ML estimates for real and hypothetical materials (not calculations):

crystal & method & remark & hole barrier from the first layer into the second [eV] \\
\hline
interface of BaTiO$_{3}$ with LaAl$_{0.5}$Sc$_{0.5}$O$_{3}$, (001) orientation, at the in-plane lattice constant of LaAl$_{0.5}$Ga$_{0.5}$O$_{3}$ & an ML model of a dielectric-dependent hybrid + spin-orbit coupling & this method failed a lab check & 0.33 \\
NaTaO₃–BiAl₀.₅Sc₀.₅O₃ heterointerface, coherently strained to (001)-oriented LaScO₃ & an ML model of a dielectric-dependent hybrid + spin-orbit coupling & this method failed a lab check & -0.53 \\